ML-r2SCAN meta-GGA gives amorphous Hf56Sc40Ta4 (remark: a learned potential made the glass) a density (d) of 9.49 g/cm3.